Surrogate-model predictions for real and hypothetical materials:

Mn₄Li₆TeF₁₂ (space group #217); ML-r2SCAN+U and HSE06; static ε_r: 6.6
KScH₂P₂O₆ (space group #186); ML-r2SCAN+U and HSE06; static ε_r: 6.9
TlMgCaNaSi₄O₁₂ (space group #5); ML-r2SCAN+U, with HSE06's ε∞; static ε_r: 8.6
TiCr₂Sc₂O₈ (space group #12); ML-r2SCAN+U and HSE06; static ε_r: 17.7